cadmium metasilicate (space group R3̄) was studied in ML-r²SCAN, averaged at 300 K, over all directions, where its mean hole mass equals 2.3 mₑ.

Within ML-r2SCAN, RhSi on amorphous HfO2 (remark: a learned potential made the glass; this method failed a lab check) is found to have an effective work function of 4.1 eV.

melt-quenched amorphous indium-antimony-tellurium-selenium (18 at.% In, 12 at.% Sb, 20 at.% Te and 50 at.% Se) was studied in an ML model of a learned potential, where its density equals 5.3 g/cm³.

Within ML-r²SCAN+rVV10, the interface between nickel(001) and K-terminated cubic perovskite-type potassium magnesium fluoride (001) (remark: this method failed a lab check) is found to have a work of separation of 0.3 J/m².